Cs₃AcScSb₂NO₁₀ [P3̄m1] / ML-r2SCAN+rVV10 / effective mass (holes) 4 mₑ
pyrochlore Gd₂Ti₂O₇(110)/orthorhombic Al₂TiO₅(010) heterojunction / ML-r2SCAN+rVV10 with HSE06 band edges (remark: 4f levels left out) / valence-band offset (film minus the substrate) 0.1 eV
monolayer α-In₂Se₃ (tetrahedral In down) in contact with Co(101̄0) / ML-r2SCAN+rVV10 with HSE06 band edges (remark: this method failed a lab check) / Ec − EF at the interface 0.2 eV
C₉H₁₃NO₂S [P2₁], vacancy-mediated O self-diffusion, ion charge: -2, path: the easiest / ML-HSE06 on a learned potential's paths / diffusion barrier 1.1 eV
amorphous Al22As18Te4S56 / ML-r2SCAN+D3 (remark: a learned potential made the glass) / estimated band gap excluding tail states 2.0 eV
Pd(111) on baryte-structured BaSO₄(001) / ML-r2SCAN+rVV10 (remark: this method failed a lab check) / ideal work of separation (W_sep) 0.6 J m-2
ZrO₂ covered by Au₃Ca / ML-r2SCAN (remark: a learned potential made the glass; this method failed a lab check) / WF_eff 3.8 eV
CsRb₃Cl₄ (cesium rubidium chloride) [I4/mmm] / ML-r2SCAN+rVV10 / ΔEf -2.3 eV per atom
crystalline Zr3HfN4 on amorphous Al2O3 with 7 O/nm² between them / ML-r2SCAN (remark: a learned potential made the glass) / rigid work of separation 4.1 J m-2
Al₂O₃ covered by IrRu, with 2 interfacial O atoms per nm² / ML-r2SCAN (remark: a learned potential made the glass; this method failed a lab check) / WF_eff 5.1 eV
U₂Ta₃Ge₄ (uranium tantalum germanide) [Pnma] / ML-r2SCAN / ΔEf -0.5 eV per atom
RbYBe₂F₈ (rubidium yttrium beryllium fluoride) [C2/m], Be_F / ML-r2SCAN with HSE06 band edges (remark: further charges may be stable) / (0/+) level relative to the valence band maximum 6.6 eV
Zr₂Y₂O₇ (zirconium yttrium oxide) [P2₁/c], (100) face, from the bulk band edges / ML-r2SCAN+U / ionization energy 6.6 eV
Zr₂Si/3C-SiC(100) metal-semiconductor junction / ML-r2SCAN with HSE06 band edges (remark: this method failed a lab check) / Ec − EF at the interface 0.5 eV
a-Ta₀.₅P₀.₅Ox / ML-r2SCAN+rVV10 (remark: a learned potential made the glass) / density 5.0 g/cm³
K₂Cd₃Br₈ (potassium cadmium bromide) [C2/m] / ML-r2SCAN+U+rVV10 / estimated Eg 3.5 eV
SnPb₂Se₃O₁₂ [I4̄m2], Sb_Sn / ML-r2SCAN with HSE06 band edges (remark: further charges may be stable) / (-/0) level relative to the valence band maximum 2.8 eV
GaN–Hf₀.₇Dy₀.₃O₁.₈₅ interface / ML-r2SCAN with hybrid band edges (remark: a learned potential made the glass; this method failed a lab check; 4f levels left out) / conduction band discontinuity (insulator relative to the semiconductor) 1.8 eV
Mg-Co-Ga compound MgCo₃Ga₂ [P3̄m1], (101̄2) face / ML-RPBE / RPBE adsorption energy of H -0.7 eV
amorphous potassium boron oxynitride (K₀.₅₄B₀.₄₆O₀.₄₆N₀.₃₃₃) / ML-r2SCAN+rVV10 (remark: a learned potential made the glass) / E-modulus 30 GPa
Ga2Mo3O12 [R-3] / ML-r2SCANh (remark: without LO-TO splitting) / highest-frequency Γ mode without LO–TO splitting 1047 cm^-1
a-Te₀.₆As₀.₁₅Se₀.₁₄Sb₀.₁₁ / ML-r2SCAN+rVV10 (remark: a learned potential made the glass) / formation energy 0.1 eV per atom
Zn-In-Ag compound Zn₇InAg₁₈ [C2/c], (113̄) face / ML-r2SCAN / workfunction 4.5 eV
a-Bi₀.₇₂La₀.₂₈Ox / ML-r2SCAN+rVV10 (remark: a learned potential made the glass) / formation energy -2.0 eV per atom